## Y4C2TeO (P-6m2)
ML-DFT-r2SCAN results
shear modulus: 70 GPa

## Co2CuBi6 (P2_1)
ML-DFT-r2SCAN results
shear modulus: 27.6 GPa

## CsMgAs (P4/nmm)
ML-r2SCAN+rVV10 results
shear modulus: 16.0 GPa

## VRh3Pt12 (P4/mmm)
ML-DFT-r2SCAN results
shear modulus: 91 GPa